Surrogate-model predictions

According to ML-r2SCAN+rVV10, the orthorhombic Y3Ge5(001)/cubic CdS(110) interface (remark: this method failed a lab check: work of separation) has a W_sep of 0.75 J/m².
According to ML-r2SCAN+rVV10, Pm-3m LuPd(111) on Pm-3m YB6(110) has a W_sep of 3.63 J/m².
At the ML-r2SCAN+rVV10 level, the cubic PbTe(100)/cubic Cu3NbS4(110) interface shows a W_sep of 0.6 J/m².
At the ML-r2SCAN+rVV10 level, Pnnm Zr2Se(110) on Pnma GeS(001) (remark: this method failed a lab check: work of separation) shows a W_sep of 2.62 J/m².
According to ML-r2SCAN+rVV10, the orthorhombic Bi2SiO5(110)/monoclinic Ca3WO6(010) interface has a W_sep of 1.42 J/m².
At the ML-r2SCAN+rVV10 level, the cubic ErSb(100)/cubic MgRh2O4(100) interface (remark: this method failed a lab check: work of separation) shows a W_sep of 3.43 J/m².
According to ML-r2SCAN+rVV10, R32 Ni3Se2(10-11) on P63/mmc Ta2AlC(0001) has a W_sep of 3.28 J/m².
According to ML-r2SCAN+rVV10, the hexagonal LaZn5(0001)/cubic YbIn(111) interface has a W_sep of 2.63 J/m².
At the ML-r2SCAN+rVV10 level, the cubic ZrRh3(100)/tetragonal BaTiO3(100) interface (remark: this method failed a lab check: work of separation) shows a W_sep of 3.04 J/m².
According to ML-r2SCAN+rVV10, Fm-3m PbSe(110) on Fm-3m K2O(110) has a W_sep of 1.23 J/m².
According to ML-r2SCAN+rVV10, Fm-3m SrF2(111) on Fm-3m Tl2PtCl6(111) has a W_sep of 0.32 J/m².
According to ML-r2SCAN+rVV10, Li(110) bonded to ZrO2(001) (baddeleyite structure) (remark: this method failed a lab check: a work of adhesion's change between two substrates) has a W_sep of 1.47 J/m².
According to ML-r2SCAN+rVV10, the rhombohedral HgIn(01-12)/cubic Cs2TeBr6(111) interface (remark: this method failed a lab check: work of separation) has a W_sep of 0.28 J/m².
At the ML-r2SCAN+rVV10 level, the cubic Cu(100)/cubic CuAu3(100) interface shows a W_sep of 3.24 J/m².
At the ML-r2SCAN+rVV10 level, the hexagonal ZrNi3(10-11)/hexagonal Ho(0001) interface shows a W_sep of 4.05 J/m².
According to ML-r2SCAN+rVV10, the tetragonal CuAl2(101)/trigonal HfS2(0001) interface (remark: this method failed a lab check: work of separation) has a W_sep of 0.49 J/m².